Machine-learning estimates, not calculations

compound, space group, system, theory, remark, result
GaN (gallium mononitride), -, fluorine-arsenic pair (Fᵢ–As_N), ML-estimated HSE06, -, "Eb (As_N[+] + Fᵢ[+] + h⁺ ⇌ (As_N-Fᵢ)[3+], > 0 is attractive) 1.68 eV"
AlN (aluminium nitride), -, lanthanum-iron pair (La_Al–Fe_Al), ML-predicted HSE06, shallow levels aren't counted, transition level ε(0/+) measured from the VBM 0.79 eV
GaP (gallium monophosphide), -, titanium-silicon pair (Ti_Ga–Si_Ga), ML-HSE06, shallow levels aren't counted, transition level ε(0/+) measured from the VBM 1.53 eV
CdTe, F-43m, "Si migration by the vacancy mechanism, zinc-blende, on Te's site, paired with a vacancy of Te, charge 0", surrogate r2SCAN, -, migration barrier 1.33 eV
corundum aluminum(III) oxide, -, "Znᵢ migration, q=0", estimated r2SCAN, -, migration barrier 1.44 eV
cubic diindium trioxide, -, nickel-tin pair (Niᵢ–Sn_In), ML-HSE06, -, "Eb (Sn_In[+] + Niᵢ[0] ⇌ (Sn_In-Niᵢ)[+], > 0 is attractive) 0.05 eV"
4H-SiC, P63mc, As on Si's site next to Sb on Si's site, surrogate HSE06, -, "Eb (EF at midgap, > 0 is attractive) -0.46 eV"
tetragonal SrTiO3, I4/mcm, C on O's site next to K on Ti's site, estimated HSE06, -, "Eb (C_O[6+] + K_Ti[-] ⇌ (C_O-K_Ti)[5+], > 0 is attractive) 1.61 eV"
monoclinic hafnium(IV) oxide, -, vacancy-indium pair (V_Hf–In_Hf), estimated HSE06, -, "Eb (Fermi level at the host's own trapped hole's level, > 0 is attractive) 0.46 eV"
zinc-blende boron monoarsenide, -, "Cuᵢ migration, q=0", ML-estimated r2SCAN, -, migration barrier 0.94 eV
rutile tin(IV) oxide, -, zinc-selenium pair (Zn_Sn–Se_O), ML-HSE06, -, "Eb (Se_O[4+] + Zn_Sn[+] ⇌ (Se_O-Zn_Sn)[5+], > 0 is attractive) 3.62 eV"
zinc-blende SiGe, F-43m, "vanadium (V, which isn't a vacancy) on Si's site next to W on Ge's site, an ordered alloy", ML-estimated HSE06, -, "Eb (vanadium_Si[-] + W_Ge[+] ⇌ (vanadium_Si-W_Ge)[0], > 0 is attractive) 0.95 eV"
α-quartz SiO2, P3221, Al on Si's site next to Sc on Si's site, ML-predicted HSE06, shallow levels aren't counted, transition level ε(0/+) measured from the VBM 0.51 eV
baddeleyite (zirconium(IV) oxide), -, germanium-arsenic pair (Ge_Zr–As_Zr), surrogate HSE06, -, "Eb (As_Zr[+] + Ge_Zr[0] ⇌ (As_Zr-Ge_Zr)[+], > 0 is attractive) 0.47 eV"
sinoite (disilicon dinitride oxide), -, tellurium-carbon pair (Te_N–C_O), surrogate HSE06, -, "Eb (EF at the CBM, > 0 is attractive) -0.2 eV"
HfSiO4, I41/amd, Be on Si's site next to Ti on Hf's site, estimated HSE06, -, "Eb (Be_Si[2-] + Ti_Hf[2-] ⇌ (Be_Si-Ti_Hf)[4-], > 0 is attractive) -1.46 eV"
A-lanthanum sesquioxide, -, phosphorus-nitrogen pair (P_La–N_O), estimated HSE06, shallow levels aren't counted, transition level ε(+/4+) measured from the VBM 1.96 eV
InP, F-43m, "Mn migration by the vacancy mechanism, zinc-blende, on In's site, paired with a vacancy of In, charge -3", estimated HSE06, -, migration barrier 1.77 eV
diamond cubic Si, Fd-3m, interstitial F next to interstitial K, estimated HSE06, -, "Eb (EF at midgap, > 0 is attractive) 0.39 eV"
zinc-blende GaAs, F-43m, Lu on Ga's site next to P on As's site, ML-HSE06, -, "Eb (EF at the VBM, > 0 is attractive) 0.12 eV"
monoclinic gallium sesquioxide, -, hydrogen-strontium pair (Hᵢ–Sr_Ga), ML-predicted HSE06, -, "Eb (Sr_Ga[-] + Hᵢ[+] ⇌ (Sr_Ga-Hᵢ)[0], > 0 is attractive) 0.74 eV"
rock-salt zirconium(III) nitride, -, vacancy-assisted diffusion of substitutional magnesium on nitrogen sites, ML-r2SCAN, -, migration barrier 3.63 eV
molybdenite (moly disulfide), #194, tantalum-arsenic pair (Ta_Mo–As_S), ML-estimated HSE06, -, "Eb (As_S[0] + Ta_Mo[-] ⇌ (As_S-Ta_Mo)[-], > 0 is attractive) -0.08 eV"
cubic scandium sesquioxide, #206, carbon-aluminum pair (C_Sc–Al_Sc), estimated HSE06, shallow levels aren't counted, transition level ε(2+/3+) measured from the VBM 0.17 eV